Surrogate-model predictions

Q: What does surrogate DFT-HSE06 give for a strontium–cadmium defect pair (Sr(Hf)–Cd(Hf)) in monoclinic HfO2?
A: The binding energy Eb (Fermi energy at the conduction band edge, energy released on pairing) is -0.66 eV.